Estimated by a model fitted to DFT

We ran surrogate r2SCAN+rVV10 on the PtGe2(010)/KZnF3(100) interface (remark: this method failed a lab check: work of separation) and found that its interfacial work of separation is 0.56 J m⁻².
We ran surrogate r2SCAN+rVV10 on the Os(10-10)/PdGe(111) interface and found that its interfacial work of separation is 3.95 J m⁻².